ML estimates for possibly hypothetical materials (not simulated directly).

When amorphous Ge8Si77Se15 is calculated with ML-r²SCAN with HSE06's shift (remark: a learned potential made the glass; this method failed a lab check), the estimated Tauc gap is 1.28 eV. We ran ML-r²SCAN with HSE06's shift on amorphous Ga38Bi35Pb27 oxide (remark: a learned potential made the glass; this method failed a lab check) and found that its estimated Tauc gap is 3.21 eV.